AlGaN₂(0001̄) covered by CuS₂
functional: ML-DFT (r2SCAN)
γ_int: 1.06 J/m^2

AlP(110) covered by Pd₂As
functional: ML-DFT (r2SCAN)
γ_int: 0.54 J/m^2

InAs(110) covered by Ta₂Co
functional: ML-DFT (r2SCAN)
γ_int: 0.78 J/m^2

AlN(101̄0) covered by Nb₃Au
functional: ML-DFT (r2SCAN)
γ_int: 2.13 J/m^2

AuCu on AlGaAs2(001)
functional: ML-DFT (r2SCAN)
γ_int: 0.73 J/m^2

AlGaN₂(101̄0) covered by Ni₃Ge
functional: ML-DFT (r2SCAN)
γ_int: 2.01 J/m^2

AlGaAs₂(001) covered by TiCu₂Al
functional: ML-DFT (r2SCAN)
γ_int: 0.95 J/m^2

ZnS(110) covered by RhO₂
functional: ML-DFT (r2SCAN)
γ_int: -0.21 J/m^2

InP(110) covered by TiPt₃
functional: ML-DFT (r2SCAN)
γ_int: 0.68 J/m^2

Hf2Ni on Si(110), with segregated Cl
functional: ML-DFT (r2SCAN)
γ_int: -0.31 J/m^2

diamond(001) covered by LaGe
functional: ML-DFT (r2SCAN)
γ_int: 3.64 J/m^2

H-terminated diamond(111) covered by YGe
functional: ML-DFT (r2SCAN)
γ_int: 0.02 J/m^2

ZnO(0001̄) covered by VIr
functional: ML-DFT (r2SCAN)
γ_int: -0.53 J/m^2

LaIr5 on ZnO(000-1)
functional: ML-DFT (r2SCAN)
γ_int: -1.56 J/m^2

ScCu on AlP(110)
functional: ML-DFT (r2SCAN)
γ_int: -0.57 J/m^2

Ga₂AsSb(110) covered by Ni₂Ga₃
functional: ML-DFT (r2SCAN)
γ_int: 0.96 J/m^2

CdSe(0001̄) covered by ErPt₂
functional: ML-DFT (r2SCAN)
γ_int: 0.03 J/m^2

InAlP₂(110) covered by YRh
functional: ML-DFT (r2SCAN)
γ_int: -0.49 J/m^2

AlGaSb₂(110) covered by NbCrN
functional: ML-DFT (r2SCAN)
γ_int: 0.48 J/m^2

Si(001) covered by NbGa₃, with Pt segregation
functional: ML-DFT (r2SCAN)
γ_int: 0.72 J/m^2

ScCu2Ga on α-Ga2O3(0001)
functional: ML-DFT (r2SCAN)
γ_int: -2.33 J/m^2

InAlP₂(001) covered by ZrRh₃
functional: ML-DFT (r2SCAN)
γ_int: -0.35 J/m^2

Si(001) covered by Ti₂Pd₃, with B segregation
functional: ML-DFT (r2SCAN)
γ_int: 0.32 J/m^2

YIr on ZnTe(110)
functional: ML-DFT (r2SCAN)
γ_int: -0.29 J/m^2

O-terminated diamond(111) covered by NbCrN
functional: ML-DFT (r2SCAN)
γ_int: -6.42 J/m^2

AlGaN₂(0001̄) covered by Zr₃In
functional: ML-DFT (r2SCAN)
γ_int: -1.55 J/m^2

Ti2Ga3 on diamond(001)
functional: ML-DFT (r2SCAN)
γ_int: 3.58 J/m^2

AlP(001) covered by YPd₃
functional: ML-DFT (r2SCAN)
γ_int: 0.43 J/m^2

In₂AsP(110) covered by TiGa₃
functional: ML-DFT (r2SCAN)
γ_int: 0.98 J/m^2

Ni2Ge on CdZnTe2(110)
functional: ML-DFT (r2SCAN)
γ_int: 1.12 J/m^2

CdZnTe₂(001) covered by V₃B₂
functional: ML-DFT (r2SCAN)
γ_int: 1.74 J/m^2

InAlP₂(110) covered by HfW₂
functional: ML-DFT (r2SCAN)
γ_int: 0.43 J/m^2